Compound  Method  Remark  Result
junction between In0.1875Ga0.8125As0.375Sb0.625 and InAs, coherently strained to (110)-oriented GaSb  ML-HSE06 + SOC  this method failed a lab check  hole barrier from In0.1875Ga0.8125As0.375Sb0.625 into InAs 0.5 eV
junction between AlGaAs (Al fraction 0.75) and In0.25Al0.75As0.875P0.125, coherently strained to (001)-oriented InP  ML-HSE06 + SOC  this method failed a lab check  hole barrier from Al0.75Ga0.25As into In0.25Al0.75As0.875P0.125 0.1 eV